# Estimates from a network trained on simulations for possibly hypothetical materials

ML-DFT-r2SCAN gives orthorhombic Mg2RhSi (Cmcm, No. 63) a reflectance (633 nm) of 54.6 %.

ML-r²SCAN+rVV10 gives orthorhombic Zr3ZnN (Cmcm, No. 63) a states at Fermi level of 0.64 per eV per atom.

ML-DFT-HSE06 gives monoclinic Ba2YBi4O8F2 (P2, No. 3) an estimated band gap with spin-orbit coupling of 0.15 eV.

ML-DFT-r2SCAN gives tetragonal ZrCr2Si3 (P4/mmm, No. 123) a highest plasma frequency of 2.67 eV.